| Crystal | Space group | Theory | Maximum effective transverse piezoelectric stress constant of a clamped thin film [C/m2] |
|---|---|---|---|
| Sr4Bi2O | I4mm | ML-r²SCAN+rVV10 and r²SCAN | 0.8 |